Machine-learning estimates, not calculations

tetragonal SrNb4O6(001) covered by hexagonal Cr2AlC(10-10) by estimated r2SCAN+rVV10 → interface separation energy 1.07 J/m2
tetragonal Nb3Si(100) covered by cubic Cu(100) by estimated r2SCAN+rVV10 → interface separation energy 3.47 J/m2
SiC(110) (F-43m) covered by hexagonal Ti2AlN(10-10) by estimated r2SCAN+rVV10 (remark: this method failed a lab check: work of separation) → interface separation energy 2.48 J/m2
hexagonal WC(10-10) covered by cubic Sr3SnO(110) by estimated r2SCAN+rVV10 → interface separation energy 1.62 J/m2
Ti-terminated Ti2SnC(0001) with an In(101) overlayer by estimated r2SCAN+rVV10 (remark: this method has passed no lab check, and failed one on pairs that react) → work of interfacial separation per unit area 3.13 J/m2
cubic Pt(110) covered by trigonal Sc2C(10-10) by estimated r2SCAN+rVV10 → interface separation energy 4.97 J/m2
rhombohedral HgIn(11-20) covered by rhombohedral Ti2O3(11-20) by estimated r2SCAN+rVV10 → interface separation energy 1 J/m2
La2SiO5(−101) with a Ce(111) overlayer by estimated r2SCAN+rVV10 (remark: this method failed a lab check: a work of adhesion's change between two substrates) → work of interfacial separation per unit area 1.22 J/m2
hexagonal ZnO(10-10) covered by tetragonal BaO2(001) by estimated r2SCAN+rVV10 → interface separation energy 0.76 J/m2
R-3m TlBiS2(0001) on P43212 Y2Ge2O7(100) by estimated r2SCAN+rVV10 → interface separation energy 0.5 J/m2
cubic AlP(110) covered by orthorhombic LaRh(010) by estimated r2SCAN+rVV10 (remark: this method failed a lab check: work of separation) → interface separation energy 1.3 J/m2
cubic HfMo2(111) covered by TiSi2(001) (Fddd) by estimated r2SCAN+rVV10 → interface separation energy 4.67 J/m2